Note: every value here is a machine-learned estimate of the named method's result; none was calculated or measured. Some random noise has been added.

Our ML-hybrid DFT (HSE06) estimate of the interstitial trapping energy for Zn at an interstitial site added to a vacancy with one Al on neighbouring lattice sites in diamond cubic Si (Fd-3m) (remark: all defects neutral) is 4.0 eV.
Question: For an interstitial Zr atom next to substitutional vanadium on the In site in zinc-blende indium(III) phosphide, what is the binding energy (positive means attraction) for neutral pair from neutral constituents in ML-hybrid DFT (HSE06)? Answer: 1.5 eV.
The minimum segregation energy (interface minus semiconductor interior, at the most favourable site) for Sb on a host lattice site at the boundary between Si (100) and a film of GdSi2 (remark: an idealized interface), according to ML-DFT (r2SCAN), is -1.2 eV.
Using ML-hybrid DFT (HSE06), we find that the capture energy (drop in energy on adding one neutral interstitial to the neutral cluster) for Ti at an interstitial site attached to a vacancy whose nearest neighbours include three Sb in diamond-cubic Ge (Fd-3m) is about 1.43 eV.
In the ML-DFT (r2SCAN) description of an extra Na atom between lattice sites at an interface site in the Nb3Ge/Ge (111) stack (remark: an idealized interface), the bulk-to-interface segregation energy is about -0.8 eV.
In the ML-DFT (r2SCAN) description of the In (101)/Ta-terminated TaN (0001) (tungsten carbide type) boundary decorated with 1.3e15 atoms/cm² of N (remark: not checked against measurements), the work of separation (relaxed separated slabs minus the joined interface, per unit area, with the impurity on its preferred side) is about 1.52 J/m².
Based on ML-hybrid DFT (HSE06), the E_bind (positive if bound) for neutral pair from neutral constituents for substitutional Bi on the S site paired with an interstitial Ag atom in 2H-MoS2 (P6_3/mmc) is estimated at 0.63 eV.
ML-hybrid DFT (HSE06) complex binding energy for neutral pair from neutral constituents (isolated defects minus complex) for the Mn–Li complex (Mn_i–Li_Si) in zinc-blende SiGe (F-43m, no. 216, ordered alloy): about 2.2 eV.
Estimated association energy (positive = bound) for neutral pair from neutral constituents for the Cr–H complex (Cr_Si–H_i) in Si (ML-hybrid DFT (HSE06)): about 2.2 eV.
